These calculated values have been blurred a little, so none is exact.

Checked the approximate r2SCAN segregation energy at the deepest site for Tl in Al at 450 K and got about -1.30 eV.
Applied to the Ni impurity in Ag at T = 800 K, approximate r2SCAN gives the segregation energy at the deepest site as -0.1 eV.
For Pt in Ni at 550 K, the segregation energy at the deepest site at the approximate r2SCAN level of theory is about -0.38 eV.
Going by approximate r2SCAN, the segregation energy at the deepest site for the H impurity in Ta at T = 500 K should be about -0.18 eV.
As for the Nb impurity in Ru at T = 600 K, the segregation energy at the deepest site with approximate r2SCAN comes out at about -0.38 eV.
Modelling the Se impurity in Ta at T = 600 K with approximate r2SCAN, one finds that the segregation energy at the deepest site is -2.86 eV.
If approximate r2SCAN is used for Mn in Ag at 450 K, the resulting segregation energy at the deepest site is about 0.0 eV.
The segregation energy at the deepest site obtained with approximate r2SCAN for the O impurity in Al at T = 850 K is -0.6 eV.
The segregation energy at the deepest site that approximate r2SCAN assigns to the Zr impurity in Al at T = 450 K is -0.85 eV.
[approximate r2SCAN] The segregation energy at the deepest site for Au in Al at 750 K is about -0.44 eV.
For K in Rh at 900 K, the segregation energy at the deepest site at the approximate r2SCAN level of theory is about -2.37 eV.
In the approximate r2SCAN description of the Ca impurity in Ti at T = 500 K, the segregation energy at the deepest site is -0.4 eV.
Approximate r2SCAN puts the segregation energy at the deepest site for Li in hcp Co at 550 K at -0.17 eV.
